{"formula": "Ba2CaWO6(001) covered by BiOF(001)", "xc": "ML-r2SCAN+rVV10 with HSE06 band edges", "hole barrier from BiOF into Ba2CaWO6 [eV]": -0.34}
{"formula": "Pt3Sn(111) on HfO2(111) (baddeleyite structure)", "xc": "ML-r2SCAN+rVV10", "remark": "this method failed a lab check", "ideal work of separation (W_sep) [J/m²]": 1.00}
{"formula": "MgGeO2S (101) surface", "sg": "P4mm", "case": "from the bulk band edges", "xc": "ML-DFT-r2SCAN", "valence band maximum below the vacuum level [eV]": 6.50}
{"formula": "Pnma LaBO3(011) on P63/mmc InSe(0001)", "xc": "ML-r2SCAN+rVV10 with HSE06 band edges", "hole barrier from LaBO3 into InSe [eV]": -0.31}
{"formula": "melt-quenched amorphous 78.8SiO2–21.2Ta2O5 (mol%)", "xc": "ML-DFT-r2SCAN", "remark": "a learned potential made the glass", "formation energy E_f [eV atom⁻¹]": -2.92}
{"formula": "Cs2Hg3S4", "sg": "Ibam", "case": "sulfur vacancy defect (VS), in the growth that favours it most", "xc": "ML-r2SCAN+rVV10 with HSE06 band edges", "remark": "further charges may be stable", "ΔH_f (E_F = E_VBM + E_g/2) [eV]": 0.79}
{"formula": "RbTbZnTe3", "sg": "Cmcm", "case": "Zn and Rb on each other's sites, charge: 0", "xc": "ML-DFT-r2SCAN", "ΔE for site exchange of a nearby atom pair [eV]": 2.76}
{"formula": "YCo2SiB", "sg": "I4mm", "case": "(100) surface", "xc": "ML-RPBE", "RPBE adsorption energy of OH [eV]": -1.56}
{"formula": "Cu5C3N", "sg": "P3m1", "case": "(11-20) surface", "xc": "ML-RPBE", "H adsorption energy (RPBE) [eV]": -0.44}
{"formula": "Ba2Hf3Se8", "sg": "C2/m", "xc": "ML-r2SCAN and r2SCAN+rVV10", "clamped-ion dielectric permittivity ε(∞)": 6.58}
{"formula": "TiNi6Al6", "sg": "Immm", "xc": "ML-DFT-r2SCAN", "ħω_p [eV]": 3.05}
{"formula": "Re contact to H-terminated diamond(111)", "xc": "ML-DFT-r2SCAN", "energy per unit interface area [J/m²]": 2.12}
{"formula": "Ge(111) covered by CaNb2O6(110)", "xc": "ML-r2SCAN+rVV10 with HSE06 band edges", "hole barrier from CaNb2O6 into Ge [eV]": -4.28}
{"formula": "K2S3(110) covered by HfPdSn(100)", "xc": "ML-r2SCAN+rVV10 with HSE06 band edges", "hole barrier from HfPdSn into K2S3 [eV]": 0.84}
{"formula": "Fm-3m PbSe(100) on I-42d ZnGeP2(110)", "xc": "ML-r2SCAN+rVV10", "remark": "this method failed a lab check", "separation work [J/m²]": 0.52}
{"formula": "ZnAl2Te4(100) covered by SrS(100)", "xc": "ML-r2SCAN+rVV10", "remark": "this method failed a lab check", "separation work [J/m²]": 0.18}
{"formula": "ZnGe (131) surface", "sg": "C2/m", "xc": "ML-RPBE", "specific surface energy [J/m²]": 0.36}
{"formula": "InSiS", "sg": "P3m1", "xc": "ML-r2SCANh", "predicted E_g [eV]": 1.67}
{"formula": "CaScO(BO3)", "sg": "Pnma", "case": "(110) surface", "xc": "ML-DFT-r2SCAN", "specific surface energy [J/m²]": 0.84}
{"formula": "CuPd(110) on AlF3(01−12) (rhombohedral trifluoride structure)", "xc": "ML-r2SCAN+rVV10 with HSE06 band edges", "Φ_Bn [eV]": 2.16}
{"formula": "CaGe0.5Zr0.5O3/PbTiO3 interface, coherently strained to (001)-oriented BiAlO3", "xc": "an ML model of a dielectric-dependent hybrid + spin-orbit coupling", "remark": "this method failed a lab check", "hole barrier from CaZr0.5Ge0.5O3 into PbTiO3 [eV]": -1.88}
{"formula": "BiSc0.25Al0.75O3/LaAlO3 interface, coherently strained to (001)-oriented SrGeO3", "xc": "an ML model of a dielectric-dependent hybrid + spin-orbit coupling", "remark": "this method failed a lab check", "hole barrier from BiAl0.75Sc0.25O3 into LaAlO3 [eV]": 1.02}
{"formula": "ML GaTe supported on TiN(100)", "xc": "ML-r2SCAN+rVV10 with HSE06 band edges", "remark": "this method failed a lab check", "Φ_Bn [eV]": 0.18}
{"formula": "melt-quenched amorphous Si0.64Al0.36O1.047N0.516", "xc": "ML-DFT-r2SCAN", "remark": "a learned potential made the glass", "formation energy E_f [eV atom⁻¹]": -2.28}
{"formula": "HfNiAs", "sg": "P-6m2", "xc": "ML-DFT-r2SCAN", "ħω_p [eV]": 4.58}
{"formula": "Y3CoAlO7", "sg": "P63", "xc": "ML-DFT-r2SCAN", "orientation-averaged linear expansion coefficient α(300 K) [ppm/K]": 8.8}
{"formula": "Zr2Rh contact to AlGaAs2(110)", "xc": "ML-DFT-r2SCAN", "energy per unit interface area [J/m²]": -0.05}
{"formula": "CaCu2Al2Si2", "sg": "P-3m1", "xc": "ML-DFT-r2SCAN", "ρ(300 K) [μΩ-cm]": 13.8}
{"formula": "Sc3PdAl3Si2", "sg": "P-62m", "case": "(10-10) surface", "xc": "ML-DFT-r2SCAN", "work function φ [eV]": 3.39}
{"formula": "Bi2MoO6", "sg": "P321", "case": "neutral oxygen vacancy defect (VO), O-rich", "xc": "ML-DFT-r2SCAN", "ΔE_f [eV]": 3.21}
{"formula": "Ba3Sb2O8", "sg": "I4/mmm", "case": "fluorine replacing oxygen (FO)", "xc": "ML-r2SCAN with HSE06 band edges", "remark": "further charges may be stable", "(+/0) thermodynamic transition level above the valence band edge [eV]": 3.02}
{"formula": "CuGaSe2(101) covered by InAs(111)A", "xc": "ML-r2SCAN+rVV10 with HSE06 band edges", "hole barrier from InAs into CuGaSe2 [eV]": 0.41}